P63mc AlN(10-10) on F-43m GaP(110)
functional: ML-r2SCAN+rVV10 with HSE06 band edges
VBO (AlN relative to GaP): -2.00 eV

monoclinic MgWO4(010)/hexagonal WSe2(0001)
functional: ML-r2SCAN+rVV10 with HSE06 band edges
VBO (MgWO4 relative to WSe2): -2.79 eV

tetragonal Bi2O2Se(101)/hexagonal WSe2(0001)
functional: ML-r2SCAN+rVV10 with HSE06 band edges
VBO (Bi2O2Se relative to WSe2): 0.26 eV

P-31m BaSb2O6(11-20) on P4/nmm BiOF(001)
functional: ML-r2SCAN+rVV10 with HSE06 band edges
VBO (BaSb2O6 relative to BiOF): -0.65 eV

P63mc PbI2(0001) [4H polytype] on R-3m RbLaO2(10-14)
functional: ML-r2SCAN+rVV10 with HSE06 band edges
VBO (PbI2 relative to RbLaO2): -1.56 eV

trigonal MgBe2N2(10-11)/tetragonal Ga2Te5(101)
functional: ML-r2SCAN+rVV10 with HSE06 band edges
VBO (MgBe2N2 relative to Ga2Te5): -0.12 eV

monoclinic Al2O3(100)/tetragonal Sr3SiO5(101)
functional: ML-r2SCAN+rVV10 with HSE06 band edges
VBO (Al2O3 relative to Sr3SiO5): -0.96 eV

tetragonal Ba3SiO5(001)/trigonal SiO2(10-10)
functional: ML-r2SCAN+rVV10 with HSE06 band edges
VBO (Ba3SiO5 relative to SiO2): 3.98 eV